Estimated by a model fitted to DFT

With ML-predicted r2SCAN+rVV10, we obtain for I4/mcm Ni2B(211) on Pmmn RuB2(001) a work of separation of 3.82 J m⁻².
Calculations on Pm-3n V3Sb(100) on Fm-3m K2SnCl6(100) with ML-predicted r2SCAN+rVV10 (remark: this method failed a lab check: work of separation) yield a work of separation of 1.19 J m⁻².
Calculations on cubic TaC (100) on top of tetragonal Nb3Si2 (100) with ML-predicted r2SCAN+rVV10 yield a work of separation of 3.12 J m⁻².
Calculations on hexagonal Pt2B (0001) on top of tetragonal BiOF (001) with ML-predicted r2SCAN+rVV10 (remark: this method failed a lab check: work of separation) yield a work of separation of 0.76 J m⁻².
With ML-predicted r2SCAN+rVV10, we obtain for Fm-3m Pt(110) on P-4m2 HgCdTe2(112) [zincblende (110)] (remark: this method failed a lab check: work of separation) a work of separation of 2.21 J m⁻².
With ML-predicted r2SCAN+rVV10, we obtain for tetragonal MnPt (101) on top of rhombohedral RbLaS2 (10-14) (remark: this method failed a lab check: work of separation) a work of separation of 1.09 J m⁻².
With ML-predicted r2SCAN+rVV10, we obtain for the Ta-terminated Ta2B (001)/In (101) interface (remark: this method has passed no lab check, and failed one on pairs that react) a work of separation of 2.6 J m⁻².
With ML-predicted r2SCAN+rVV10, we obtain for monoclinic Sr2Ru3O10 (100) on top of orthorhombic Cr3C2 (101) a work of separation of 3.03 J m⁻².
Calculations on hexagonal Zr5Al3C (10-11) on top of hexagonal CuS (0001) with ML-predicted r2SCAN+rVV10 yield a work of separation of 3.14 J m⁻².
With ML-predicted r2SCAN+rVV10, we obtain for orthorhombic Si2CN4 (100) on top of orthorhombic BeSiN2 (010) a work of separation of 2.45 J m⁻².
With ML-predicted r2SCAN+rVV10, we obtain for cubic Mo (110) on top of monoclinic TaSb2 (001) a work of separation of 4.26 J m⁻².
With ML-predicted r2SCAN+rVV10, we obtain for Fm-3m VN(100) on Pnma Mg2SiO4(101) (remark: this method failed a lab check: work of separation) a work of separation of 1.3 J m⁻².
Calculations on cubic CoSi2 (110) on top of cubic K2O (111) with ML-predicted r2SCAN+rVV10 (remark: this method failed a lab check: work of separation) yield a work of separation of 0.75 J m⁻².
Calculations on orthorhombic YScO3 (001) on top of orthorhombic LaGaO3 (100) with ML-predicted r2SCAN+rVV10 yield a work of separation of 3.03 J m⁻².
Calculations on cubic Co2FeAl (111) on top of tetragonal In (101) with ML-predicted r2SCAN+rVV10 yield a work of separation of 2.4 J m⁻².
Calculations on C2/c LaNbO4(22-1) on I4/mmm Ca4As2O(001) with ML-predicted r2SCAN+rVV10 yield a work of separation of 0.87 J m⁻².
With ML-predicted r2SCAN+rVV10, we obtain for orthorhombic W2C (101) on top of trigonal Ta2C (01-11) a work of separation of 4.5 J m⁻².
With ML-predicted r2SCAN+rVV10, we obtain for hexagonal Nb2GaC (0001) on top of cubic Yb (111) a work of separation of 2.66 J m⁻².
With ML-predicted r2SCAN+rVV10, we obtain for cubic Sr3SnO (110) on top of cubic ZrB12 (100) a work of separation of 1.53 J m⁻².
With ML-predicted r2SCAN+rVV10, we obtain for the GaN (10−10)/W (110) interface (remark: this method failed its lab check) a work of separation of 3.35 J m⁻².
With ML-predicted r2SCAN+rVV10, we obtain for cubic Pd (110) on top of orthorhombic CaSnO3 (001) (remark: this method failed a lab check: work of separation) a work of separation of 1.85 J m⁻².
Calculations on P42/mnm MoO2(100) on Cmc21 MoP2(010) with ML-predicted r2SCAN+rVV10 yield a work of separation of 1.37 J m⁻².
With ML-predicted r2SCAN+rVV10, we obtain for monoclinic ZrTe3 (10-1) on top of cubic CaF2 (110) (remark: this method failed a lab check: work of separation) a work of separation of 0.33 J m⁻².
Calculations on W(110) on OsB2(110) (ruthenium diboride structure) with ML-predicted r2SCAN+rVV10 (remark: this method has passed no lab check, and failed one on pairs that react) yield a work of separation of 5.23 J m⁻².